Estimated by a model fitted to DFT

At the estimated r2SCAN+rVV10 level, tetragonal hafnium dihydride (112)/tetragonal molybdenum dioxide (101) shows a W_sep of 2.84 J m-2.
According to estimated r2SCAN+rVV10, cubic MgPd(110)/cubic TaIr3(111) has a W_sep of 3.48 J m-2.
According to estimated r2SCAN+rVV10, a film of palladium(001) on boron nitride (110) (zinc blende structure) (remark: this method failed its lab check) has a W_sep of 1.85 J m-2.
According to estimated r2SCAN+rVV10, orthorhombic palladium monogermanide (011)/hexagonal molybdenum mononitride (10-11) has a W_sep of 2.37 J m-2.
At the estimated r2SCAN+rVV10 level, tetragonal Mo3B2(100)/cubic strontium fluoride (110) (remark: this method failed a lab check: work of separation) shows a W_sep of 1.43 J m-2.
According to estimated r2SCAN+rVV10, Pnma LaGaO3(110) on P42/mnm MgF2(101) has a W_sep of 1.16 J m-2.
At the estimated r2SCAN+rVV10 level, Pmmn Cu3Al(100) on I41/a SrAu2O4(110) (remark: this method failed a lab check: work of separation) shows a W_sep of 3.57 J m-2.
According to estimated r2SCAN+rVV10, titanium disilicide (021) (Cmcm)/rhombohedral Bi3Se4(0001) has a W_sep of 1.16 J m-2.
According to estimated r2SCAN+rVV10, cubic sodium fluoride (100)/cubic magnesium scandium sulfide (100) has a W_sep of 0.29 J m-2.
At the estimated r2SCAN+rVV10 level, cubic YIr2(100)/rhombohedral KPrO2(0001) (remark: this method failed a lab check: work of separation) shows a W_sep of 0.7 J m-2.
At the estimated r2SCAN+rVV10 level, hexagonal molybdenum phosphide (10-10)/cubic tantalum nitride (100) shows a W_sep of 3.71 J m-2.
According to estimated r2SCAN+rVV10, cubic xenon(110)/tetragonal copper aluminum ditelluride (001) has a W_sep of 0.17 J m-2.
At the estimated r2SCAN+rVV10 level, cubic cobalt aluminide (110)/rhombohedral trinickel diselenide (01-12) shows a W_sep of 2.17 J m-2.
At the estimated r2SCAN+rVV10 level, tetragonal indium(110)/hexagonal magnesium(10-11) shows a W_sep of 1.27 J m-2.
At the estimated r2SCAN+rVV10 level, cubic titanium carbide (100)/monoclinic Ag2SiS3(001) (remark: this method failed a lab check: work of separation) shows a W_sep of 0.59 J m-2.
According to estimated r2SCAN+rVV10, trigonal discandium carbide (0001)/cubic TiIr3(100) has a W_sep of 4.55 J m-2.